# Output of a DFT surrogate for real and hypothetical materials (not calculations)

Within ML-HSE06 + spin-orbit coupling, the SiSn (Sn fraction 0.78125)/Ge interface (substrate: Si(001)) (remark: this method failed a lab check) is found to have a VBO (Si0.21875Sn0.78125 − Ge) of 0.2 eV.

Within ML-r²SCAN, a dilute Ru solute in Cu (Fm-3m) is found to have a solution energy relative to the elemental solute of 1.1 eV.

Within ML-r²SCAN, Ti9Si4Ge12Mo3 (I4/mmm, no. 139) is found to have a bulk modulus of 152 GPa.

Within ML-HSE06 + spin-orbit coupling, the In0.625Al0.375As0.5625Sb0.4375/AlAsSb (Sb fraction 0.6875) interface (substrate: GaAs0.1875Sb0.8125(110)) (remark: this method failed a lab check) is found to have a CBO (AlAs0.3125Sb0.6875 − In0.625Al0.375As0.5625Sb0.4375) of 0.5 eV.

Bi2NiPtO8 (P2/m, no. 10) was studied in ML-r2SCAN+U, where its estimated Eg equals 0.0 eV.

Nb4SnN2Ge (P-6m2, no. 187) was studied in ML-r²SCAN, where its estimated Eg equals 0.0 eV.

Within ML-r2SCAN+D3, amorphous Si–As–Sb–Te–Se (17 at.% Si, 23 at.% As, 17 at.% Sb, 37 at.% Te and 6 at.% Se) (remark: a learned potential made the glass) is found to have an E_form of 0.0 eV/atom.

Within ML-r2SCAN+rVV10, Na(110) on Mg2SiO4(100) (remark: this method failed a lab check) is found to have a work of separation (WoS) of 0.7 J/m^2.

Within ML-r²SCAN, Rb2Na14Ge3O14 (Pbca, no. 61) (calculated at 300 K) is found to have a kL (no isotope scattering) of 1.2 W/(m·K).

Within ML-r2SCAN with HSE06's shift, AlLaOx glass (Al:La = 89:11) (remark: a learned potential made the glass; this method failed a lab check) is found to have an estimated Tauc optical gap of 6.3 eV.

a V5S4(211) slab (I4/m, no. 87) was studied in ML-RPBE, where its OOH adsorption energy (RPBE) equals 2.9 eV.

Within ML-r2SCAN+rVV10 with HSE06 band edges, P63/mmc WS2(0001) on C2/c Nb2O5(111) is found to have a VBO (WS2 − Nb2O5) of 2.6 eV.

Pd(111) on BaSO4(001) was studied in ML-r2SCAN+rVV10 with HSE06 band edges, where its Schottky barrier to the conduction band equals 4.7 eV.

Within ML-r²SCAN, Ir alloyed with Br (T = 650 K) is found to have a Gibbs energy of GB segregation of -1.8 eV.

MgNi3O7 (Pmna, no. 53) was studied in ML-r2SCAN+U and HSE06, where its optical dielectric constant equals 6.4.

P-3m1 TiTe2(0001) on R-3m KSmS2(0001) was studied in ML-r2SCAN+rVV10 with HSE06 band edges (remark: this method failed a lab check; 4f levels left out), where its Schottky barrier to the conduction band equals 2.9 eV.

Within ML-r2SCAN with HSE06 band edges, substitutional P on the S site (P_S) in Ag2HgSiS4 (I-42m, no. 121) (defect formation energy minimized over growth conditions) (remark: further charges may be stable) is found to have a defect formation energy at mid-gap of 1.1 eV.

Within ML-r²SCAN, a CuSe2/Si(110) Schottky contact is found to have a specific interfacial energy of 0.0 J/m^2.

Within ML-PBEsol, Sc3VNi8Ge2 (R-3, no. 148) is found to have an intrinsic resistivity at 300 K of 92 μΩ cm.

Within ML-r²SCAN, Mn2CoZn (P1, no. 1) is found to have a plasma energy of 2.1 eV.

Within ML-HSE06 + spin-orbit coupling, the InGaAs (In fraction 0.6875)/ZnTe interface (substrate: InP(001)) (remark: this method failed a lab check) is found to have a CBO (ZnTe − In0.6875Ga0.3125As) of 1.5 eV.

Within ML-r²SCAN, a neutral Al vacancy (V_Al) in LuAl3Co4O12 (P1, no. 1) (at the Al-rich extreme) is found to have a defect formation enthalpy ΔHf of 10.8 eV.

a ZnIn2Bi9Ru3O25(100) slab (P2_1, no. 4) was studied in ML-r²SCAN, where its surface energy per unit area equals 0.7 J/m^2.

KSiO(PO4) (P4/n) was studied in ML-r2SCAN+U, where its bulk modulus equals 57 GPa.

Al2Po3 (P6_3/mcm, no. 193) was studied in ML-r2SCAN+rVV10, where its heat of formation equals -0.1 eV/atom.

Within ML-r2SCAN+rVV10, the (100) surface of Cs2ThSe3 (C2/m) is found to have a valence band maximum below the vacuum level of 3.2 eV.

Within ML-r2SCAN+rVV10, a stack of two Nb2PTe2 monolayers (remark: this method failed a lab check) is found to have an interlayer separation energy of 0.39 J/m^2.

Y2SiAt2 (R-3m, no. 166) was studied in ML-r2SCAN+rVV10, where its hole effective mass equals 0.7 mₑ.

Within ML-r2SCAN with HSE06 band edges, substitutional Fe on the Ga site (Fe_Ga) in GaAl3N4 (Pmn2_1, no. 31) (defect formation energy minimized over growth conditions) (remark: further charges may be stable) is found to have a defect formation energy at mid-gap of 1.4 eV.

a film of AlInAs2(112) (P-4m2) [zincblende (110)] on NaAlF4(010) (Cmcm) was studied in ML-r2SCAN+rVV10 (remark: this method failed a lab check), where its work of interfacial separation equals 0.2 J/m^2.

Within ML-r2SCAN+rVV10 with HSE06 band edges, P-4m2 CdZnTe2(100) [zincblende (110)] on Fm-3m BaO(100) is found to have a VBO (CdZnTe2 − BaO) of 0.6 eV.

Within ML-r2SCAN+rVV10, a film of Ca3SnO(100) (Pm-3m) on PrHg(100) (Pm-3m) (remark: this method failed a lab check) is found to have a work of interfacial separation of 1.5 J/m^2.